According to ML-r²SCAN, a (0001)-oriented surface of BaO$_6$TeZr in P312, No. 149 (from the bulk band edges) has an IP of 4.87 eV.
At the ML-r2SCAN+U and HSE06 level, Ni3O2F4 in P42/mnm shows an ε(0) of 5.93.
At the ML-r2SCAN+rVV10 level, Fm-3m Rb2TeCl6(111) on P-3m1 ZrSe2(0001) (remark: this method failed a lab check) shows a separation work of 0.23 J/m2.
At the ML-HSE06 level, a (010)-oriented surface of MgMoO$_4$ in Cmcm, No. 63 (from the bulk band edges) shows an IP of 10.13 eV.
According to ML-r²SCAN, Ca$_3$Mo/amorphous Al$_2$O$_3$, interfacial oxygen 4.5 nm⁻² (remark: a learned potential made the glass) has an unrelaxed W$_{sep}$ of 2.57 J/m2.
At the ML-r²SCAN level, a (010)-oriented surface of Pr$_3$SbSe$_2$ in Immm, No. 71 shows an energy of hydrogen adsorption with the regularized-restored SCAN (r²SCAN) functional of 0.23 eV.
According to ML-r2SCAN+rVV10, the (131) surface of OsAlSn in Cmce has a WF of 4.55 eV.
According to an ML model of a learned potential, melt-quenched amorphous Si$_{27.4}$Ta$_{5.9}$Y$_{3.7}$O$_{38.4}$N$_{24.5}$ has a density of 3.92 g cm⁻³.
At the ML-r²SCAN level, melt-quenched amorphous Se-Ge-Te-As (35 at.% Ge, 15 at.% Te and 4 at.% As, balance Se) (remark: a learned potential made the glass) shows a static dielectric constant of 13.4.
According to ML-r²SCAN, VCu12Al3 in P4/mmm has a ΔE$_f$ of -0.11 eV per atom.
At the ML-r²SCAN level, a (110)-oriented surface of Ag$_3$Li$_3$O$_8$Pd$_2$Y$_2$ in F-43m, No. 216 shows a surface formation energy of 1.01 J/m2.
At the ML-r2SCAN+rVV10 with HSE06 band edges level, PtCoO$_2$(0001)/Sr$_3$Ti$_2$O$_7$(001) (remark: this method failed a lab check) shows an electron injection barrier of 0.31 eV.
According to ML-HSE06 + spin-orbit coupling, In0.25Al0.4375Ga0.3125As/In0.3125Al0.25Ga0.4375As on In0.375Al0.625As(001) (remark: this method failed a lab check) has a barrier height for holes going from In$_{0.25}$Al$_{0.4375}$Ga$_{0.3125}$As to In$_{0.3125}$Al$_{0.25}$Ga$_{0.4375}$As of -0.09 eV.
At the ML-r²SCAN level, the ErH2/AlGaSb2 (001) interface shows an interface energy of 0.25 J/m2.
At the ML-r²SCAN level, melt-quenched amorphous Se-Te-Sr-Hf (41 at.% Te, 8 at.% Sr and 6 at.% Hf, balance Se) (remark: a learned potential made the glass) shows a static dielectric constant of 23.9.
At the ML-r²SCAN level, Co$_7$Pd in P-6m2, No. 187 shows a ΔE$_f$ of 0.06 eV per atom.
According to ML-r2SCAN+rVV10, TiC(100) on a GaP(110) substrate (remark: this method failed a lab check) has a separation work of 1.04 J/m2.
At the ML-r²SCAN level, Y6CP2S3 in C2/m shows an estimated band gap E$_g$ of 0.00 eV.
At the ML-r2SCAN+rVV10 level, the (010) surface of Sc3Ta2Ga3Cu8S18 in C2/c shows a surface formation energy of 0.59 J/m2.
At the ML-r²SCAN level, crystalline Zr3Sn on amorphous ZrO2 (remark: a learned potential made the glass) shows an unrelaxed W$_{sep}$ of 3.80 J/m2.
At the ML-r²SCAN level, BeLa2SiN4 in I-4 shows a ΔE$_f$ of -1.38 eV per atom.
At the ML-r2SCAN with hybrid band edges level, the GaP/amorphous Si$_{0.6}$Zr$_{0.4}$O$_2$ interface (remark: a learned potential made the glass; this method failed a lab check) shows a barrier height for electrons going from GaP to Si$_{0.6}$Zr$_{0.4}$O$_2$ of 2.20 eV.
According to ML-r²SCAN, Ca$_3$CoGa$_4$Hg$_9$ in P2/m, No. 10 has a bulk modulus of 53 GPa.
According to ML-r2SCAN with HSE06's shift, melt-quenched amorphous zirconium aluminum lanthanum oxide (Zr$_{0.66}$Al$_{0.19}$La$_{0.15}$O$_{1.83}$) (remark: a learned potential made the glass; this method failed a lab check) has an estimated optical band gap (Tauc) of 5.27 eV.